Q: What does ML-DFT-r2SCAN give for amorphous FeBP (atomic ratio Fe:B:P = 65:23:12) (remark: a learned potential made the glass)?
A: The formation energy is -0.08 eV/atom.

Task: estimate the ML-r²SCAN+rVV10 result for amorphous Se83Sb17 oxide (remark: a learned potential made the glass).
Answer: formation energy -1.13 eV/atom

Q: What does ML-r²SCAN+rVV10 give for amorphous ZnAsTeS (atomic ratio Zn:As:Te:S = 14:18:38:30) (remark: a learned potential made the glass)?
A: The formation energy is -0.14 eV/atom.

Q: What does ML-r²SCAN+rVV10 give for amorphous TeS (atomic ratio Te:S = 77:23) (remark: a learned potential made the glass)?
A: The formation energy is 0.12 eV/atom.

Task: estimate the ML-r²SCAN+rVV10 result for amorphous Zr83Ga11H6 at 2.977 g/cm³ (remark: a learned potential made the glass).
Answer: formation energy 0.08 eV/atom

Q: What does ML-r²SCAN+rVV10 give for amorphous K47Si30Na18Al5 oxide (remark: a learned potential made the glass)?
A: The formation energy is -2.56 eV/atom.

Q: What does ML-r²SCAN+rVV10 give for amorphous Si94Zr6 oxynitride with 25% N (remark: a learned potential made the glass)?
A: The formation energy is -2.43 eV/atom.

Task: estimate the ML-r²SCAN+rVV10 result for amorphous Sc–Al–La–O (17.6 at.% Sc, 15.6 at.% Al, 6.8 at.% La and 60 at.% O) (remark: a learned potential made the glass).
Answer: formation energy -3.58 eV/atom